Machine-learning estimates, not calculations

Task: estimate the estimated HSE06 result for Ba occupying one Al site as a nearest neighbour of one O atom in place of a host N atom in 2H-AlN.
Answer: energy lowering upon pairing, Ba_Al(-1) + O_N(+1) → Ba_Al–O_N(0) 1.73 eV

Task: estimate the ML-HSE06 result for one Lu atom in place of a host In atom directly beside N substituting for O in bixbyite In2O3.
Answer: binding energy (positive if they attract) (Lu_In(0) + N_O(0) → Lu_In–N_O(0)) -0.2 eV

Task: estimate the surrogate HSE06 result for lutetium on the beryllium site beside lithium at a beryllium site in wurtzite BeO in P63mc.
Answer: pair binding energy (Li_Be(-1) + Lu_Be(-1) → Li_Be–Lu_Be(-2)) -0.06 eV

Task: estimate the ML-HSE06 result for the Al_Si-Ta_C complex in 4H-SiC.
Answer: neutral binding energy 3.3 eV

Task: estimate the ML-predicted HSE06 result for the nearest-neighbour configuration of Cd occupying one Ce site and interstitial Cl in ceria (CeO2).
Answer: binding energy of the pair in charge state +1 1.47 eV

Task: estimate the ML-HSE06 result for the Fe_Ga substitutional defect paired with the Ag_Ga substitutional defect at nearest-neighbour distance in monoclinic Ga2O3.
Answer: binding energy of the complex formed via Ag_Ga(0) + Fe_Ga(0) → Ag_Ga–Fe_Ga(0) 0.24 eV

Task: estimate the surrogate HSE06 result for an extra, interstitial copper atom beside a boron atom occupying a lanthanum site in rhombohedral LaAlO3.
Answer: binding energy (positive if they attract) (B_La(+1) + Cu_i(+2) → B_La–Cu_i(+3)) 1.59 eV

Q: What does ML-estimated HSE06 give for the Mn_Zr substitutional defect and substitutional Be on the Si site side by side in zircon, ZrSiO4?
A: The binding energy with the Fermi level at mid-gap is -0.25 eV.

Q: What does surrogate HSE06 give for a complex of one Br atom in place of a host O atom and one H atom in an interstitial position at nearest-neighbour separation in monoclinic HfO2?
A: The binding energy in the neutral charge state is 3.19 eV.

Q: What does ML-predicted HSE06 give for a Be atom occupying a W site paired with a Zr_W substitution in bulk 2H-WSe2?
A: The binding energy for Be_W(0) + Zr_W(-1) → Be_W–Zr_W(-1) is 0.99 eV.

Task: estimate the ML-HSE06 result for the 1NN complex of Ge on the Hf sublattice with the Sc_Zr substitutional defect in HfZrO4 in Pc (an ordered alloy).
Answer: binding energy of the -3 complex -0.15 eV

Q: What does surrogate HSE06 give for Cd at a Sn site next to an extra, interstitial Cr atom in alpha-SnO in P4/nmm?
A: The charge-neutral pair binding energy is 1.89 eV.

Q: What does ML-HSE06 give for one Mn atom in an interstitial position immediately neighbouring Si at a site normally held by Hf in hafnon, HfSiO4?
A: The stabilization energy of the pair in Si_Hf(-2) + Mn_i(-1) → Si_Hf–Mn_i(-3) is 1.15 eV.

Task: estimate the ML-predicted HSE06 result for the O_Ge-Ni_i complex in alpha-Ge.
Answer: equilibrium binding energy at the conduction band's bottom 0.99 eV

Task: estimate the ML-HSE06 result for Fe substituting for Ga next to a missing Ga atom in zinc-blende GaAs.
Answer: binding energy associated with Fe_Ga(0) + v_Ga(0) + h⁺ → Fe_Ga–v_Ga(+1) 0.34 eV

Task: estimate the estimated HSE06 result for a single Si atom replacing O next to the O monovacancy in antiferrodistortive SrTiO3.
Answer: binding energy of the complex formed via Si_O(0) + v_O(+2) → Si_O–v_O(+2) 0.44 eV